# Properties predicted by machine learning for materials that may not exist

Q: What does ML-r2SCAN give for Na2TaWO6 [R32]?
A: The estimated band gap is 0.00 eV.

Q: What does ML-r2SCAN and r2SCAN+rVV10 give for Hg2Ge4B3F21 [I-4m2]?
A: The electronic permittivity is 2.39.

Q: What does ML-HSE06 give for N on O's site in Sr5Ta4O15 [P-3m1] (remark: further charges may be stable)?
A: The transition level above valence band (0/-1) is 1.54 eV.

Q: What does ML-r2SCAN give for the (001) surface plane of Y-Ni compound Y5Ni3 [P4/mmm]?
A: The surface energy is 0.99 J/m2.

Task: estimate the ML-r2SCAN result for C3OSc8Se3 [R-3m].
Answer: estimated band gap 0.00 eV

Task: estimate the ML-r2SCAN result for V4Mo3Cr2 [C2/m].
Answer: formation energy -0.01 eV/atom

Q: What does ML-r2SCAN+rVV10 give for cesium hexabromoselenate [Fm-3m]?
A: The shear modulus is 9.3 GPa.

Q: What does ML-HSE06 give for Cl on O's site in CaZnO2 [Pna21] (remark: further charges may be stable)?
A: The transition level above valence band (0/-1) is 3.89 eV.

Task: estimate the ML-r2SCAN result for the MgPd–GaN(0001) interface.
Answer: interface energy 1.51 J/m²

Task: estimate the ML-r2SCAN result for Cd4Ta3VO12 (cadmium tantalum vanadium oxide) [P4/mnc].
Answer: estimated band gap 0.06 eV

Task: estimate the ML-r2SCAN+rVV10 result for melt-quenched amorphous Ti28.1W3Pb2O67 (remark: a learned potential made the glass).
Answer: density 4.65 g/cm³

Q: What does ML-DD-RSH-CAM give for Ba_Cu in BaCuISe [P4/nmm] (remark: further charges may be stable)?
A: The transition level above valence band (0/-1) is 2.95 eV.